Machine-learning estimates

W4Ca3SrBa8O24 [C2, No. 5] / ML-r2SCAN and HSE06 / low-frequency dielectric constant 28.4